Surrogate-model predictions for materials that may not exist (not first-principles results):

When Rb2GeI2Cl4 [I4/mmm] is calculated with ML-r2SCAN+rVV10, the formation energy with spin-orbit coupling is -1.43 eV/atom. We ran ML-r2SCAN+rVV10 on monoclinic tin tetrachloride [No. 13] and found that its formation energy with spin-orbit coupling is -1.16 eV/atom.